## rhombohedral CaEuMg4Ni3Hg3 (R-3m)
ML-r2SCAN results
degree of transport spin polarisation: -2 %

## monoclinic strontium zinc rhenium oxide (Sr2ZnReO6) (Pm)
ML-r2SCAN+U results
degree of transport spin polarisation: 100 %

## hexagonal Y3Zr4Ga5Co18Ag7 (P6_3/mmc)
ML-r2SCAN results
degree of transport spin polarisation: 51 %

## orthorhombic Be-Cu-Sn compound Be12Cu5Sn (Immm)
ML-r2SCAN results
degree of transport spin polarisation: 9 %

## La3In4Cu2Ni3 (P-3m1)
ML-r2SCAN results
degree of transport spin polarisation: 5 %

## tetragonal W-Ni-Cu compound WNi5Cu2 (I4/mmm)
ML-r2SCAN results
degree of transport spin polarisation: 8 %

## cubic Ba-Co-Ni compound Ba2CoNi (Fm-3m)
ML-r2SCAN results
degree of transport spin polarisation: 23 %

## tetragonal Ba-Ir-Sn compound BaIr14Sn (P4/mmm)
ML-r2SCAN results
degree of transport spin polarisation: 15 %

## orthorhombic MoOF2 (Immm)
ML-r2SCAN+U+rVV10 results
degree of transport spin polarisation: 21 %

## orthorhombic Mn-Ru-Zn compound Mn5Ru6Zn (Immm)
ML-r2SCAN results
degree of transport spin polarisation: 17 %

## Mn3Zn2 (P4132)
ML-r2SCAN results
degree of transport spin polarisation: 24 %

## orthorhombic Y3In2Ni3Rh3Pb (Immm)
ML-r2SCAN results
degree of transport spin polarisation: 13 %